SiO2/HfO2 (amorphous, oxide dipole layer with Ta/P = 75/25) by ML-DFT-r2SCAN (remark: a learned potential made the glass; this method failed a lab check; the HfO2 is largely crystalline) => threshold shift -0.31 V
amorphous SiO2/HfO2 with an oxide layer of 50% Al and 50% Bi by ML-DFT-r2SCAN (remark: a learned potential made the glass; this method failed a lab check; the HfO2 is largely crystalline) => threshold shift -0.35 V
SiO2/HfO2 (amorphous, oxide dipole layer with Ac/Sr = 75/25) by ML-DFT-r2SCAN (remark: a learned potential made the glass; this method failed a lab check; the HfO2 is largely crystalline) => threshold shift -0.76 V
SiO2/HfO2 (amorphous, oxide dipole layer with Yb/Ho = 75/25) by ML-DFT-r2SCAN (remark: a learned potential made the glass; this method failed a lab check; the HfO2 is largely crystalline) => threshold shift -0.29 V